Estimates, from a fitted model

Columns: ML-estimated elastic stiffness constant C44 [gigapascals]; ML-estimated thermal conductivity [W/(m K)]
In0.8Co6.32Ti0.792Sc0.088 (Pm-3m) | 102 18.5
Fe0.9Mn0.1 | 120 35.7
CsTaO3 | 34.7 3.24
Ba$_{0.99}$Cu$_{0.01}$O | 34.1 1.96
Au2O7Ti2 | 49.8 4.68
F$_{6.5}$Hf$_{0.01}$TiZr$_{0.99}$ | 15.3 3.12
Mn$_3$ZnTa$_2$O$_9$ | 62 2.40
N0.96Pt0.04 | 2.21 2.45